Rough figures, taken from calculations and perturbed at random

1. m-ZrO2, single H interstitial immediately neighbouring one F atom in an interstitial position: approximate HSE06 (remark: F_i–H_i can rearrange into a lower defect; the host may rearrange around F_i(0); F_i can rearrange into a lower defect) binding energy in the neutral charge state 4.14 eV
2. HfO2 (space group Pca21), vacancy of Hf next to interstitial H: approximate HSE06 (remark: the host may rearrange around v_Hf–H_i(+1); the host may rearrange around v_Hf–H_i(0)) transition level above valence band (+1/0) 1.02 eV